ScGa3S6 (space group P31) | ML-DFT-HSE06 | electron effective mass 1.1 electron masses
Ga2RbMnCl6 (space group R3) | ML-r2SCAN+U+rVV10 | electron effective mass 8 electron masses
Rb5NpS6 (space group C2/m) | ML-r2SCAN+rVV10 | electron effective mass 18 electron masses
Ba5Ga2Ag3P17 (space group Cc) | ML-DFT-r2SCAN | electron effective mass 0.7 electron masses